Formula; Space group; System; Method; Remark; Result
Mg3In2S6; P-3; -; ML-HSE06; -; ion-clamped dielectric constant 4.55
bismuth(0001) in contact with MoSi-terminated A15-structured trimolybdenum silicide (001); -; -; ML-r²SCAN+rVV10; this method failed a lab check; work of separation (WoS) 1.58 J/m²
Sr4P2O(001)/calcium pyrotantalate (110), fit 3; -; -; ML-r²SCAN+rVV10 with HSE06 band edges; -; valence band offset Ev(Sr4P2O) − Ev(Ca2Ta2O7) 2.20 eV
lanthanum monotelluride contact to diamond(110); -; -; ML-r²SCAN with HSE06 band edges; this method failed a lab check; n-type Schottky barrier height 3.92 eV
phosphorus trioxide/InGaP2 interface; -; -; ML-r²SCAN with hybrid band edges; "a learned potential made the glass; this method failed a lab check"; electron injection barrier 4.10 eV
Y2ZnIn8; P4/mmm, No. 123; neutral Vac_Zn center, Zn-rich chemical potentials; ML-r2SCAN; -; E_form 0.09 eV
Ni3Pt3Rh4Ir2O18; P3, No. 143; -; ML-r²SCAN+U; -; modulus of elasticity in shear 93 GPa
Y3Mg3RhCuZn; P-6, No. 174; -; ML-r2SCAN; -; B0 66 GPa
In0.125Ga0.875As/GaP on AlAs0.625P0.375(110); -; -; ML-HSE06 with spin–orbit coupling; this method failed a lab check; conduction band offset Ec(GaP) − Ec(In0.125Ga0.875As) 0.22 eV
KGd3YNbV4O18; C222, No. 21; -; ML-r2SCAN; -; B0 114 GPa
La2PdGa2; C2/m; -; ML-r2SCAN; -; formation enthalpy -0.78 eV/atom
single-layer bismuth oxybromide on a Ta2Se electrode; -; -; ML-r²SCAN+rVV10; -; work of adhesion W_adh for rigid separation 0.27 J/m²
Cs2BeBr4; Pnma, No. 62; -; ML-r²SCAN+rVV10; -; electron effective mass 0.36 m_e
Y2Se2Te; R3m, No. 160; Ir_Se center; ML-r²SCAN+rVV10 with HSE06 band edges; further charges may be stable; (1+/0) defect level above the top of the valence band 0.23 eV
W3AsS2; P-3m1, No. 164; S diffusion via vacancies, path: the easiest; ML-r²SCAN on a learned potential's paths; -; migration barrier 2.25 eV
Pt3V/zirconia, interfacial oxygen 4.5 nm⁻²; -; -; ML-r2SCAN; "a learned potential made the glass; this method failed a lab check"; metal gate effective work function 5.21 eV
La3Mg7Rh4; C2/m, No. 12; (111) face; ML-r2SCAN; -; work function φ 3.11 eV
BaCaNi2Si2; P4mm, No. 99; neutral Vac_Si center, Si-rich chemical potentials; ML-r2SCAN; -; E_form 2.55 eV
K2Na2BeMo4W3O24; R3c, No. 161; -; ML-r²SCAN+U; -; modulus of elasticity in shear 23.5 GPa
TlUSe2Cl; P21/m; -; ML-r²SCAN+rVV10; -; formation enthalpy -1.38 eV/atom
PbC4NH5S2; P-1, No. 2; -; ML-r2SCAN; -; formation enthalpy -0.13 eV/atom
InxGa1−xAs (x = 0.4375)/In0.25Al0.75As0.75Sb0.25 heterostructure, (001) orientation, at the in-plane lattice constant of GaSb; -; -; ML-HSE06 with spin–orbit coupling; this method failed a lab check; conduction band offset Ec(In0.25Al0.75As0.75Sb0.25) − Ec(In0.4375Ga0.5625As) 0.90 eV
MnNiV4O12; C2, No. 5; -; ML-HSE06; -; ion-clamped dielectric constant 4.16
rhenium(0001) in contact with orthorhombic perovskite-structured calcium stannate (001); -; -; ML-r²SCAN+rVV10; this method failed a lab check; work of separation (WoS) 2.50 J/m²
Ga4IrMg2; R3m, No. 160; -; ML-r2SCAN; -; predicted band gap 0.00 eV
ZnAlAsSe; R3m, No. 160; Ag_Zn center; ML-r²SCAN with HSE06 band edges; further charges may be stable; (0/1-) defect level above the top of the valence band 0.60 eV
Pb3Nb3O10; Imm2, No. 44; neutral Vac_O center, O-rich chemical potentials; ML-r2SCAN; -; E_form 4.38 eV
Ca4Ni3Ga; Pmm2, No. 25; (010) face; ML-r2SCAN; -; surface energy 0.66 J/m²
Ni(NO3)2·2H2O; P21/c, No. 14; -; ML-r²SCAN+U+rVV10; -; modulus of elasticity in shear 18.3 GPa
gallium(010) in contact with lithiophosphate-structured lithium phosphate (010); -; -; ML-r²SCAN+rVV10 with HSE06 band edges; -; n-type Schottky barrier height 4.71 eV
yttrium scandate/YxBi1−xScO3 (x = 0.5) heterostructure, (001) orientation, at the in-plane lattice constant of PbZr0.25Ge0.75O3; -; -; an ML model of a dielectric-dependent hybrid with spin–orbit coupling; this method failed a lab check; conduction band offset Ec(Y0.5Bi0.5ScO3) − Ec(YScO3) -1.65 eV
VMnGa2; Fm-3m, No. 225; -; ML-r²SCAN+rVV10; -; formation enthalpy -0.22 eV/atom